Estimates for ideal, clean interfaces

film of AlN(10$\bar{1}$0) [P6$_{3}$mc] on KAlF$_{4}$(001) [P4/mbm]
functional: estimated r2SCAN+rVV10
work of separation: 0.38 J/m²

film of BaTe(100) [Fm$\bar{3}$m] on AlN(10$\bar{1}$0) [P6$_{3}$mc]
functional: estimated r2SCAN+rVV10
work of separation: 1.39 J/m²

film of Ta$_{2}$O$_{5}$(100) [C2/c] on WS$_{2}$(0001) [P6$_{3}$/mmc]
functional: estimated r2SCAN+rVV10
work of separation: 0.4 J/m²

P-6m2 TaN(10-10) on I4/mmm ZrAl3(001)
functional: estimated r2SCAN+rVV10
work of separation: 3.02 J/m²

P63/mmc C(0001) on P-4m2 AlInAs2(112) [zincblende (110)]
functional: estimated r2SCAN+rVV10
remark: this method failed a lab check: work of separation
work of separation: 0.26 J/m²

film of ZrN(100) [Fm$\bar{3}$m] on Cu$_{2}$HgSiSe$_{4}$(010) [Pmn2$_{1}$]
functional: estimated r2SCAN+rVV10
remark: this method failed a lab check: work of separation
work of separation: 1.15 J/m²

film of ZrH$_{2}$(101) [I4/mmm] on Ti$_{2}$O(0001) [P$\bar{3}$m1]
functional: estimated r2SCAN+rVV10
work of separation: 3.21 J/m²

film of MgCu$_{2}$(110) [Fd$\bar{3}$m] on Ru(10$\bar{1}$1) [P6$_{3}$/mmc]
functional: estimated r2SCAN+rVV10
work of separation: 3.91 J/m²

Fm-3m TaN(100) on Pm-3m TiRu(111)
functional: estimated r2SCAN+rVV10
work of separation: 3.62 J/m²

film of LiGa(110) [Fd$\bar{3}$m] on BaMg$_{2}$Bi$_{2}$(0001) [P$\bar{3}$m1]
functional: estimated r2SCAN+rVV10
remark: this method failed a lab check: work of separation
work of separation: 0.9 J/m²

film of CsBr(100) [Pm$\bar{3}$m] on AlSb(100) [F$\bar{4}$3m]
functional: estimated r2SCAN+rVV10
work of separation: 0.9 J/m²

R-3c LaAlO3(10-14) on F-43m TaRuSb(110)
functional: estimated r2SCAN+rVV10
work of separation: 1.43 J/m²

film of CaZn$_{2}$P$_{2}$(10$\bar{1}$1) [P$\bar{3}$m1] on MgAl$_{2}$C$_{2}$(10$\bar{1}$1) [P$\bar{3}$m1]
functional: estimated r2SCAN+rVV10
work of separation: 1.06 J/m²

film of TiSe$_{2}$(0001) [P$\bar{3}$m1] on Te$_{2}$O$_{5}$(100) [P2$_{1}$]
functional: estimated r2SCAN+rVV10
remark: this method failed a lab check: work of separation
work of separation: 0.22 J/m²

film of Ba$_{2}$ZnBi$_{2}$(110) [Ibam] on InSe(0001) [P6$_{3}$/mmc]
functional: estimated r2SCAN+rVV10
work of separation: 0.41 J/m²

film of Ir(100) [Fm$\bar{3}$m] on YAg(100) [Pm$\bar{3}$m]
functional: estimated r2SCAN+rVV10
work of separation: 5.11 J/m²

Pm-3m TbHg(111) on P4/mmm CoPt(100)
functional: estimated r2SCAN+rVV10
work of separation: 4.03 J/m²

film of Mo$_{2}$C(010) [Pbcn] on Pt$_{2}$Si(101) [I4/mmm]
functional: estimated r2SCAN+rVV10
work of separation: 3.66 J/m²

TiAl(101) on LiTaO3(10−10) (lithium niobate structure)
functional: estimated r2SCAN+rVV10
remark: this method failed a lab check: a work of adhesion's change between two substrates
work of separation: 2.04 J/m²

film of TaN(11$\bar{2}$0) [P$\bar{6}$2m] on Te(10$\bar{1}$0) [P3$_{1}$21]
functional: estimated r2SCAN+rVV10
remark: this method failed a lab check: work of separation
work of separation: 0.41 J/m²

film of Ga$_{3}$PO$_{7}$(11$\bar{2}$0) [R3m] on InSb(110) [F$\bar{4}$3m]
functional: estimated r2SCAN+rVV10
work of separation: 1.53 J/m²

Im-3m Cs(100) on P4/mmm NbIr(110)
functional: estimated r2SCAN+rVV10
work of separation: 1.09 J/m²

film of ZrRu(100) [Pm$\bar{3}$m] on Nb$_{3}$S$_{4}$(11$\bar{2}$0) [P6$_{3}$/m]
functional: estimated r2SCAN+rVV10
work of separation: 2.56 J/m²

film of YPt$_{3}$(100) [Pm$\bar{3}$m] on Ac(100) [Fm$\bar{3}$m]
functional: estimated r2SCAN+rVV10
work of separation: 4.14 J/m²

Pm-3m Ti3InN(100) on Fd-3m Fe3O4(100)
functional: estimated r2SCAN+rVV10
work of separation: 4.41 J/m²

film of Co$_{2}$Al$_{9}$(001) [P2$_{1}$/c] on NiAs(10$\bar{1}$0) [P6$_{3}$/mmc]
functional: estimated r2SCAN+rVV10
work of separation: 2.09 J/m²

film of NbSb$_{2}$(10$\bar{1}$) [C2/m] on PdCu$_{3}$(100) [Pm$\bar{3}$m]
functional: estimated r2SCAN+rVV10
work of separation: 2.09 J/m²

I4/m Ba2CaWO6(001) on Fm-3m MgSe(100)
functional: estimated r2SCAN+rVV10
work of separation: 0.83 J/m²

film of MoP(10$\bar{1}$0) [P$\bar{6}$m2] on HfSi$_{2}$(010) [Cmcm]
functional: estimated r2SCAN+rVV10
work of separation: 3.42 J/m²

film of W(111) [Im$\bar{3}$m] on Pd$_{13}$Te$_{3}$(111) [Fd$\bar{3}$m]
functional: estimated r2SCAN+rVV10
work of separation: 5.13 J/m²

SiO$_{2}$(110) (rutile structure) covered by Nb(110)
functional: estimated r2SCAN+rVV10
remark: this method failed a lab check: a work of adhesion's change between two substrates
work of separation: 1.76 J/m²

P6/mmm SrAg5(0001) on P63/mmc Pm(0001)
functional: estimated r2SCAN+rVV10
work of separation: 2.25 J/m²